1. anticotunnite Li2O, nitrogen at the oxygen position: ML-HSE (remark: further charges may be stable) transition level above valence band (+1/0) 1.20 eV
2. BeZnCd2Te4 (beryllium zinc cadmium telluride) (No. 121), palladium at the cadmium position: ML-HSE (remark: further charges may be stable) transition level above valence band (+1/0) 0.01 eV